| Compound | Functional | Remark | Predicted Tauc bandgap Eg [eV] |
|---|---|---|---|
| non-crystalline Hf₀.₆Si₀.₃₅La₀.₀₅O₁.₉₇₅ | ML-r2SCAN with HSE06's shift | a learned potential made the glass; this method failed a lab check | 5.84 |